Machine-learning estimates, not calculations

crystal	functional	ideal work of separation (W_sep) [J/m²]
trigonal BaZnO2 (10-10) on top of cubic RbAu (110)	estimated r2SCAN+rVV10	0.9